Estimated by a model fitted to DFT

{"compound": "BaS3(101)/YF3(101)", "method": "estimated r2SCAN+rVV10", "separation work [J/m^2]": 0.68}
{"compound": "YAg(100)/Cr5B3(101)", "method": "estimated r2SCAN+rVV10", "separation work [J/m^2]": 3.88}